{"formula": "SrRh2ScSb", "sg": "No. 129", "xc": "ML-DFT-r2SCAN", "predicted band gap [eV]": 0.00}
{"formula": "Tl3Ir/SiO2 stack", "xc": "ML-DFT-r2SCAN", "remark": "a learned potential made the glass; this method failed a lab check", "EWF [eV]": 3.69}
{"formula": "Ho2TeS2", "sg": "Immm", "case": "neutral S vacancy, S-rich", "xc": "ML-r2SCAN+rVV10", "defect formation enthalpy ΔHf [eV]": 4.97}
{"formula": "ZrSc3IrPd3", "sg": "No. 221", "xc": "ML-DFT-r2SCAN", "electron-phonon resistivity at 300 K [μΩ-cm]": 18.8}